{"formula": "Ba14As7PO2", "sg": "P42/mnm", "xc": "ML-PBEsol+U", "ε(0)": 29}
{"formula": "Zn15Te13S5", "sg": "R3", "xc": "ML-r2SCAN and r2SCAN+rVV10", "ε(0)": 11}
{"formula": "BaGe3O4", "sg": "P-62c", "xc": "ML-r2SCAN", "ε(0)": 11}
{"formula": "C13H8Br2ClN3O2", "sg": "P-1", "xc": "ML-r2SCAN", "ε(0)": 4.4}
{"formula": "HgB2Te4", "sg": "I-4", "xc": "ML-r2SCAN and r2SCAN+rVV10", "ε(0)": 14}
{"formula": "CeZr7O16", "sg": "P-1", "xc": "ML-r2SCAN", "ε(0)": 22}
{"formula": "Lu2MgS4 thiospinel", "xc": "ML-r2SCAN0", "ε(0)": 11}
{"formula": "LiBS2", "sg": "I-42d", "xc": "ML-HSE06", "ε(0)": 8}
{"formula": "C13H11CuNO4", "sg": "P-1", "xc": "ML-r2SCAN", "ε(0)": 4.3}
{"formula": "NaGd2AgTe4", "sg": "P-1", "xc": "ML-r2SCANh", "ε(0)": 17}
{"formula": "Ba4SrO5", "sg": "I4/m", "xc": "ML-r2SCAN", "ε(0)": 52}
{"formula": "LiO3", "sg": "P21/c", "xc": "ML-r2SCAN and HSE06", "ε(0)": 7}